Estimates, from a fitted model

Table. ML-estimated bandgap [electron volts].
HMg<sub>4</sub>V<sub>3</sub>O<sub>12</sub> = 3.37
Rb<sub>1.88</sub>Tl<sub>0.12</sub>LiGdCl<sub>6</sub> = 5.66
CsAg<sub>2</sub>PtO<sub>6</sub> = 1.34
Nd<sub>0.55</sub>Er<sub>0.45</sub>VO<sub>4</sub> = 3.54
Ge<sub>0.4</sub>Si<sub>0.6</sub>Se<sub>2</sub> = 2.32
La<sub>0.96</sub>Bi<sub>1.04</sub>S<sub>3</sub> = 0.97
Na<sub>2</sub>SiAs<sub>2</sub> (Ibam) = 1.52
Ba<sub>0.97</sub>K<sub>0.03</sub>Cd<sub>2</sub>As<sub>2</sub> = 0.61
TlAsAuSe<sub>3</sub> = 1.29
K<sub>0.85</sub>Na<sub>0.15</sub>TbSe<sub>4</sub> = 1.70
Ba<sub>3</sub>B<sub>2</sub>TeO<sub>9</sub> = 3.87
Na<sub>4</sub>As<sub>2</sub>Be (R-3m) = 1.57
CdS<sub>0.98</sub>Te<sub>0.02</sub> = 2.36
Zr<sub>0.3</sub>Ti<sub>0.7</sub>O<sub>2</sub> = 3.46
Rb2SnSeS2 = 2.53
NaTe3RhO8 = 2.41
La<sub>2</sub>Sr<sub>6</sub>Cd<sub>4</sub>S<sub>13</sub> = 2.79
K2La2Sb2Se9 = 1.48
Pb0.2Mg0.8Zn3Te4 = 2.10
La<sub>6</sub>Ni(SnS<sub>7</sub>)<sub>2</sub> = 1.78
SbS (C2) = 1.28
Ba<sub>2</sub>GeSe<sub>2</sub>S<sub>2</sub> = 2.67
Sr0.05Eu0.95LiPSe4 = 2.02
SrMg<sub>2</sub>Bi<sub>2</sub> = 0.44